Li3Si6B3P4N8 (P-1) by ML-r2SCAN+rVV10 shifted to the HSE06 gap => birefringence at long wavelengths 0.14
Ca3Al2SiGeAs6 (P-1) by ML-r2SCAN shifted to the HSE06 gap => birefringence at long wavelengths 0.22
AgYCl4 (Pbcn) by ML-r2SCAN+rVV10 shifted to the HSE06 gap => birefringence at long wavelengths 0.03
FrZn4P3 (P4/mmm) by ML-r2SCAN shifted to the HSE06 gap => birefringence at long wavelengths 0.11